Machine-learning estimates, not calculations

{"formula": "theta-alumina", "sg": "C2/m, No. 12", "case": "defect pair of La at the Al position and Si at the Al position (La_Al–Si_Al)", "xc": "ML-estimated hybrid DFT (HSE06)", "binding energy (positive if they attract) (La_Al(0) + Si_Al(-1) → La_Al–Si_Al(-1)) [eV]": 0.6}
{"formula": "HZO", "sg": "Pc, No. 7", "case": "defect pair of Sr at the Hf position and Zn at the Zr position (Sr_Hf–Zn_Zr), ordered mixed crystal", "xc": "ML-predicted hybrid DFT (HSE06)", "binding energy (positive if they attract) (Sr_Hf(+1) + Zn_Zr(0) → Sr_Hf–Zn_Zr(+1)) [eV]": 1.34}
{"formula": "gallium phosphide", "sg": "F-43m, No. 216", "case": "interstitial Sr diffusion, zinc-blende, q=+2", "xc": "estimated DFT (r2SCAN)", "migration barrier [eV]": 1.5}
{"formula": "diamond cubic silicon", "case": "defect pair of N in an interstitial position and Ni in an interstitial position (N_i–Ni_i)", "xc": "estimated hybrid DFT (HSE06)", "binding energy (positive if they attract) (Fermi level at the conduction band's bottom) [eV]": 0.86}
{"formula": "β-gallium oxide", "sg": "C2/m, No. 12", "case": "defect pair of C at the O position and vanadium in an interstitial position", "xc": "ML-predicted hybrid DFT (HSE06)", "remark": "shallow levels aren't counted", "transition level above valence band (+3/+2) [eV]": 2.02}
{"formula": "germanium dioxide", "sg": "P3_121, No. 152", "case": "interstitial Cd diffusion, α-quartz, q=+2", "xc": "ML-predicted DFT (r2SCAN)", "migration barrier [eV]": 0.31}
{"formula": "silicon carbide", "sg": "P6_3mc, No. 186", "case": "diffusion of C-site Ru via C vacancies, 4H, q=-1", "xc": "ML-DFT (r2SCAN)", "migration barrier [eV]": 3.91}
{"formula": "2H-tungsten diselenide", "sg": "P6_3/mmc, No. 194", "case": "defect pair of La at the W position and C in an interstitial position (La_W–C_i)", "xc": "surrogate hybrid DFT (HSE06)", "remark": "shallow levels aren't counted", "transition level below conduction band (0/-1) [eV]": 0.38}